ML estimates for known or invented materials (not calculations)

Formula & Space group & System & Method & Remark & Result \\
\hline
(210) cubic NiGa2 surface & Fm-3m & - & ML-r2SCAN & - & surface energy per unit area 1.3 J/m² \\
monoclinic Sr2CdO2I2 & C2/m & - & ML-HSE06, on the structure from HSEsol & - & high-frequency dielectric constant (HSE06) 3.9 \\
interface of CaTi0.75Zr0.25O3 with BiY0.75Al0.25O3 (substrate: BaHf0.25Ti0.75O3(001)) & - & - & an ML model of a dielectric-dependent hybrid with spin–orbit coupling & this method failed a lab check & valence band lineup (first layer measured from the second layer) -1.1 eV \\
amorphous Mg60Al29La11 oxide & - & - & ML-r2SCAN & a learned potential made the glass & estimated band gap Eg including band-tail states 3.7 eV \\
tetragonal SrCaO2 & I41/amd & substitutional Mg on the Sr site (MgSr) & ML-DD-RSH-CAM & further charges may be stable & donor level (+1/0) above Ev 1.4 eV \\
YN & Fm-3m & Pd on Y's site, in the growth that favours it most & ML-r2SCAN with HSE06 band edges & further charges may be stable & defect formation enthalpy with the Fermi energy at midgap 4.4 eV \\
Nb21S8(110) (I4/m)/InAs(110) (F-43m) & - & - & ML-r2SCAN+rVV10 with HSE06 band edges & this method failed a lab check & Schottky barrier Φn -0.3 eV \\
tetragonal KFe4O8 & I4/m & - & ML-r2SCAN & - & estimated energy gap 0.0 eV \\